Mg2Zr6Sc9Zn10Cu3 (P3m1); ML-DFT (r2SCAN); unscreened plasma frequency 1.69 eV
Au12Cu3Mg4Pd3Zn2 (C2, no. 5); ML-DFT (r2SCAN); unscreened plasma frequency 6.13 eV
CuGaMg4Rh2 (P4/mmm, no. 123); ML-DFT (r2SCAN); unscreened plasma frequency 5.99 eV
La4NiAl (P21/m); ML-DFT (r2SCAN); unscreened plasma frequency 2.25 eV
Mn4AuInSi2 (P-6m2); ML-DFT (r2SCAN); unscreened plasma frequency 3.12 eV
BaCu2GaSn (P4/nmm); ML-DFT (r2SCAN); unscreened plasma frequency 4.52 eV
Ag3SbZn7 (I4mm, no. 107); ML-DFT (r2SCAN); unscreened plasma frequency 5.77 eV
LaMgNi2P2 (P-3m1, no. 164); ML-r²SCAN+rVV10; unscreened plasma frequency 3.94 eV
In4La3Ni4 (Immm, no. 71); ML-DFT (r2SCAN); unscreened plasma frequency 3.16 eV
Pt4Sn3Y2Zn (P-4m2, no. 115); ML-DFT (r2SCAN); unscreened plasma frequency 4.42 eV
Fe3PbSi (R-3m, no. 166); ML-DFT (r2SCAN); unscreened plasma frequency 3.84 eV
Al4Be16SnY3 (P-43m, no. 215); ML-DFT (r2SCAN); Drude plasma frequency calculated with r2SCAN 3.67 eV